These notes report only estimates from a machine-learned model of what the named methods would give, not calculations or measurements. Some random noise has been added.

We consider a complex of a Ge vacancy and interstitial Ru (V$_\text{Ge}$–Ru$_\text{i}$) in zinc-blende Si$_{0.5}$Ge$_{0.5}$ (ordered alloy structure), for which the ML-HSE06 E$_{bind}$ for neutral pair from neutral constituents (> 0 is attractive) is about 3.5 eV.
In the case of Cu<sub>Ge</sub>–Sb<sub>Ge</sub> in zinc-blende SiGe (F-43m, atomically ordered alloy), the binding energy E<sub>b</sub> for neutral pair from neutral constituents (> 0 is attractive) from ML-HSE06 is 1.12 eV.
When a layer of silver(001) on a substrate of iridium oxide (100) (rutile structure) with 2.4 atoms of carbon per square nanometre sandwiched between them (remark: not checked against measurements) is treated with ML-r2SCAN, the relaxed separation energy per unit area is 0.70 J/m2.
This section concerns the Co<sub>Ge</sub>–Sb<sub>Si</sub> center in zinc-blende SiGe (ordered alloy phase), whose E<sub>bind</sub> (> 0 is attractive) for neutral defects in ML-HSE06 is about 1.5 eV.
For thallium(0001) in contact with magnesium fluoride (101) (rutile structure) across an interface containing 4.9 boron atoms per square nanometre (remark: not checked against measurements), we find the ML-r2SCAN relaxed separation work to be 0.08 J/m2.
With exchange and correlation described by ML-HSE06, the binding energy (positive if they attract) (between neutral defects) for the N–O complex (N<sub>O</sub>–O<sub>i</sub>) in zircon (ZrSiO<sub>4</sub>) is 1.6 eV.
Our ML-r²SCAN+rVV10 estimate of the relaxed interfacial work of separation for aluminum(001) bonded to zirconia(100) (polar orthorhombic hafnia structure) with nitrogen at a coverage of 0.31 ML in between (remark: this method failed a lab check: a work of adhesion's change between two substrates) is 1.6 J/m2.
As for the fluorine interstitial placed at the iridium oxide (rutile type)-on-silicon(110) interface (remark: an idealized interface), the bulk-to-interface transfer energy (dopant energy at the best interface site minus that in the semiconductor) with ML-r2SCAN comes out at -1.6 eV.
The ML-HSE06 number for the complex binding energy for neutral defects (positive if bound) of the Co-Nb pair (Co(Sc)–Nb(i)) in cubic Sc2O3 (Ia-3, cubic) is 3.8 eV.
